Estimates for ideal, clean interfaces

At the ML-predicted r2SCAN+rVV10 level, Cmcm BaPd(010) on Pnna GeAsSe(001) (remark: this method failed a lab check: work of separation) shows a work of interfacial separation of 1.04 J/m2. According to ML-predicted r2SCAN+rVV10, I4/mcm Ta2Ni(110) on R-3m RbLaS2(0001) (remark: this method failed a lab check: work of separation) has a work of interfacial separation of 0.41 J/m2. At the ML-predicted r2SCAN+rVV10 level, NdGa2(0001) deposited on tetragonal HfO2(101) (remark: this method failed a lab check: work of separation) shows a work of interfacial separation of 1.68 J/m2. According to ML-predicted r2SCAN+rVV10, PbBi2S4(001) deposited on Sr3Ti2O7(001) has a work of interfacial separation of 0.43 J/m2. According to ML-predicted r2SCAN+rVV10, Si3Ge(112) [diamond structure (110)] deposited on KLaTe2(11-20) has a work of interfacial separation of 0.87 J/m2. According to ML-predicted r2SCAN+rVV10, RbDyO2(0001) deposited on InP(100) has a work of interfacial separation of 0.44 J/m2. At the ML-predicted r2SCAN+rVV10 level, TiW(100) [bcc (100)] deposited on Nb3S4(10-10) shows a work of interfacial separation of 2.48 J/m2. According to ML-predicted r2SCAN+rVV10, Ti2InN(0001) deposited on Pt2Ge3(100) has a work of interfacial separation of 4.34 J/m2. At the ML-predicted r2SCAN+rVV10 level, Pm-3m AuZn(100) on P-421m BaTe3(001) (remark: this method failed a lab check: work of separation) shows a work of interfacial separation of 1 J/m2. At the ML-predicted r2SCAN+rVV10 level, PdCoO2(01-12) deposited on Li2Se(110) (remark: this method failed a lab check: work of separation) shows a work of interfacial separation of 1.16 J/m2. At the ML-predicted r2SCAN+rVV10 level, I41/amd YSi2(101) on Cmcm BaPd(111) shows a work of interfacial separation of 1.91 J/m2. According to ML-predicted r2SCAN+rVV10, MgB2(10-10) deposited on CaPtO3(001) (remark: this method failed a lab check: work of separation) has a work of interfacial separation of 2.26 J/m2.